Learned estimates of DFT results (not first-principles results):

* Ca3CoInO6 in R-3c: ML-r2SCAN+U hole eff. mass 4.1 m_e
* In0.8125Al0.1875P/AlAs on GaAs(001): ML-HSE06 + SOC (remark: this method failed a lab check) valence band discontinuity ΔE_v (positive if higher in the first layer) 0.08 eV
* CuZn9O10 in C2/m, (30-1) surface, from the bulk band edges: ML-HSE06 valence band maximum below the vacuum level 5.95 eV
* junction between Na0.5K0.5TaO3 and LaGa0.75Al0.25O3, strained to SrTiO3 (001): an ML model of a dielectric-dependent hybrid + SOC (remark: this method failed a lab check) conduction band discontinuity ΔE_c (positive if higher in the second layer) 2.01 eV